Output of a DFT surrogate:

* amorphous Si21Te79 (at.%): an ML model of a learned potential density ρ 4.80 g/cm^3
* amorphous Si0.48Al0.44Sr0.08O1.34N0.24: an ML model of a learned potential density ρ 2.82 g/cm^3
* amorphous As4Sb22Te15Se59 (at.%): an ML model of a learned potential density ρ 5.09 g/cm^3
* amorphous Ge16Si13Sb17Se54 (at.%): an ML model of a learned potential density ρ 4.31 g/cm^3